These calculated values have been blurred a little, so none is exact

approximate HSE06 predicts that the Zn_Si-Ni_i complex in diamond cubic Si in Fd-3m has a 0/-1 level relative to the VBM of 0.9 eV.

approximate HSE06 gives a complex of a vacancy left by a missing C atom and B on the C sublattice at nearest-neighbour separation in 3C-SiC in F-43m a location of ε(+1/0) above the valence band edge of 2.14 eV.